Calculated results with some random noise added

At the approximate hybrid DFT (HSE06) level, the F$_{\mathrm{O}}$–La$_{\mathrm{Hf}}$ complex in HfO$_2$ (#29) shows a transition level above valence band (+1/0) of 0.66 eV.

According to approximate hybrid DFT (HSE06), the Ti$_{\mathrm{Al}}$–Zn$_{\mathrm{Al}}$ complex in α-Al$_2$O$_3$ (#167) has a binding energy (positive if they attract) (Ti_Al(+1) + Zn_Al(+1) → Ti_Al–Zn_Al(+2)) of -0.55 eV.

According to approximate hybrid DFT (HSE06), vacancy-assisted diffusion of substitutional In on Ga sites in β-Ga$_2$O$_3$ (#12) (q=-3) (remark: The r2SCAN search in the smaller supercell gave a path whose top lies 0.4 eV above this path's highest saddle in that same cell) has a migration barrier (along [0 1 0]) of 1.6 eV.

According to approximate hybrid DFT (HSE06), the O$_{\mathrm{N}}$–P$_{\mathrm{N}}$ complex in GaN has a binding energy (positive if they attract) (between neutral defects) of -0.21 eV.

According to approximate hybrid DFT (HSE06), the Mg$_{\mathrm{Zr}}$–Mg$_{\mathrm{Zr}}$ complex in monoclinic ZrO$_2$ (#14) (remark: the host may rearrange around Mg_Zr–Mg_Zr(-1)) has a transition level above valence band (-1/-2) of 1.87 eV.

According to approximate hybrid DFT (HSE06), the Be$_{\mathrm{Si}}$–Ga$_{\mathrm{Si}}$ complex in 4H-SiC has a binding energy (positive if they attract) (Be_Si(0) + Ga_Si(0) → Be_Si–Ga_Si(0)) of 0.42 eV.

According to approximate hybrid DFT (HSE06), the Hf$_{\mathrm{Al}}$–H$_{\mathrm{i}}$ complex in AlN (remark: at or just beyond a band edge in HSE06) has a transition level below conduction band (-1/-2) of -0.43 eV.